Machine-learning estimates, not calculations

trigonal Nd2O2Se (0001) on a trigonal MgAl2C2 (0001) substrate by estimated r2SCAN+rVV10 -> work of separation 1.1 J/m²
tetragonal Zr2Ni (101) on a monoclinic Ca3V2O8 (201) substrate by estimated r2SCAN+rVV10 (remark: this method failed a lab check: work of separation) -> work of separation 2.11 J/m²
α-Po (100) on a hexagonal CdSe (11-20) substrate by estimated r2SCAN+rVV10 (remark: this method failed a lab check: work of separation) -> work of separation 0.4 J/m²
Fd-3m ScNi2(110) on Pm-3m LaCd(111) by estimated r2SCAN+rVV10 -> work of separation 2.83 J/m²